Estimates for ideal, clean interfaces

CuAl2(110)/Mg2NF(100) stack by estimated r2SCAN+rVV10 (remark: this method failed a lab check: work of separation) => work of separation 1.31 J/m²
ThN(111)/Ni3S2(21-31) stack by estimated r2SCAN+rVV10 => work of separation 3.38 J/m²
Sr2PdO3(001)/HoN(100) stack by estimated r2SCAN+rVV10 => work of separation 1.3 J/m²
Cd(0001)/CaSb2O6(10-12) stack by estimated r2SCAN+rVV10 (remark: this method failed a lab check: work of separation) => work of separation 0.98 J/m²
TiB(101)/Nb3Sn(100) stack by estimated r2SCAN+rVV10 => work of separation 4.21 J/m²
Mo5Si3(101)/Na2PtO2(011) stack by estimated r2SCAN+rVV10 (remark: this method failed a lab check: work of separation) => work of separation 1.58 J/m²
Pnma MoGe2(100) on Pm-3m Ti3AlC(110) by estimated r2SCAN+rVV10 => work of separation 4.54 J/m²
ThTe(111)/Ti2AlC(0001) stack by estimated r2SCAN+rVV10 => work of separation 2.68 J/m²
NiSi(001)/ZnWO4(010) stack by estimated r2SCAN+rVV10 (remark: this method failed a lab check: work of separation) => work of separation 1.19 J/m²
SrUO4(01-12)/BaF2(111) stack by estimated r2SCAN+rVV10 => work of separation 0.49 J/m²
Ni3Ge(100)/Ni3C(11-23) stack by estimated r2SCAN+rVV10 => work of separation 5.24 J/m²
Hf(10-11)/Sm(0001) stack by estimated r2SCAN+rVV10 => work of separation 2.7 J/m²
Ti(0001) on LaGaO3(120) (orthorhombic perovskite structure) by estimated r2SCAN+rVV10 (remark: this method failed a lab check: a work of adhesion's change between two substrates) => work of separation 3.28 J/m²
Ti(0001) on SiO2(101) (α-cristobalite structure) by estimated r2SCAN+rVV10 (remark: this method failed a lab check: a work of adhesion's change between two substrates) => work of separation 1.77 J/m²
Fe3Al2Si4(001)/AuZn(110) stack by estimated r2SCAN+rVV10 => work of separation 2.74 J/m²
film of Ag(111) on B-ended ScB2(0001) by estimated r2SCAN+rVV10 (remark: this method has passed no lab check, and failed one on pairs that react) => work of separation 2.86 J/m²
Bi12SiO20(100)/BaBr2(100) stack by estimated r2SCAN+rVV10 => work of separation 0.61 J/m²
Cu2CdSiTe4(001)/NaInS2(10-14) stack by estimated r2SCAN+rVV10 => work of separation 0.44 J/m²
NdSb(100)/tetragonal YSi2(001) stack by estimated r2SCAN+rVV10 => work of separation 1.15 J/m²
Zr5Si3(10-10)/Ta2GaC(0001) stack by estimated r2SCAN+rVV10 => work of separation 4.68 J/m²
LaPb3(100)/AgYTe2(001) stack by estimated r2SCAN+rVV10 (remark: this method failed a lab check: work of separation) => work of separation 0.88 J/m²
β-Co(100)/Pt(100) stack by estimated r2SCAN+rVV10 => work of separation 5 J/m²
TaMoN(001)/VP(10-10) stack by estimated r2SCAN+rVV10 => work of separation 1.48 J/m²
Ta2Si(101)/Cu3Ge(001) stack by estimated r2SCAN+rVV10 => work of separation 3.54 J/m²